ML-DFT (r2SCAN) predicts that CoRuCu₂ in No. 12 has a plasma frequency ωp of 4.91 eV.
ML-r2SCAN+rVV10 gives Rb2KTl3Cl6 in C2/m a mh* of 3.4 m_e.